Rough figures, taken from calculations and perturbed at random

* diamond cubic silicon (Fd-3m, No. 227), hydrogen interstitial neighboring silver at a substitutional site: approximate HSE06 E_b (positive means attraction) for neutral defects 1.94 eV